All values below are estimates from a machine-learned model of what the named method would give, not calculations or measurements. Some random noise has been added.

With exchange and correlation described by estimated r²SCAN, the best-site segregation energy for substitutional S on the Si site placed at the V3Ge (relaxed from COD 1538974)-on-SiGe(110) interface (remark: an idealized interface) is -2.1 eV.
For a complex of Pt at the Si position and As at the Ge position in zinc blende Si0.5Ge0.5 (modeled as an ordered alloy), the pairing energy for neutral defects (energy cost of separating the pair) at the estimated HSE06 level of theory is about 1.4 eV.
Using estimated HSE06, we find that the E$_{bind}$ (positive means attraction) for neutral defects for the S-N pair (S$_\text{i}$–N$_\text{i}$) in B4 ZnO is about 2.7 eV.
The complex binding energy (energy cost of separating the pair) for neutral defects obtained with estimated HSE06 for the Fe interstitial next to La replacing Ce in ceria (ceric oxide) (Fm-3m, #225) is 1.08 eV.
The estimated r²SCAN number for the work of separation after relaxation of TaN-terminated ε-Fe2N-structured Ta2N(-12-11) coated with Li(110), with O at a dose of 3.9e14 cm^-2 at the boundary (remark: not checked against measurements) is 2.0 J/m2.
In the case of the In_Si substitutional defect where NiAs2 meets Si(001) (remark: an idealized interface), the interface segregation energy (referenced to the dopant inside the semiconductor, negative if the best interface site attracts it) from estimated r²SCAN is -0.97 eV.
We consider a beryllium–niobium defect pair (Be_Ga–Nb_Zn) in monoclinic IGZO (InGaZnO4) (P2/m, No. 10, ordered mixed crystal), for which the estimated HSE06 E_bind for neutral pair from neutral constituents (energy released on pairing) is 3.87 eV.
Using estimated HSE06, we find that the binding energy (positive if they attract) (between neutral defects) for a pair made of Na substituting for Hf and Nb substituting for Hf in HfO2 (hafnium oxide) (Pca21) is 5.18 eV.
Evaluating the binding energy of the complex (neutral defects, energy cost of separating the pair) for a Sb–Ni defect pair (Sb_S–Ni_W) in 2H-WS₂ (P6₃/mmc, #194) with estimated HSE06 gives 1.02 eV.
Estimated r²SCAN | the V(110)/rhombohedral oxyfluoride-structured YOF(0001) interface after the addition of Si at an areal density of 2.0 nm^-2 (remark: not checked against measurements) | relaxed film-substrate work of separation | about 0.93 J/m2
Density functional theory with estimated HSE06 puts the binding energy (positive if they attract) (between neutral defects) for Au on Si's site next to interstitial Ag in diamond cubic Si (Fd-3m) at 1.23 eV.
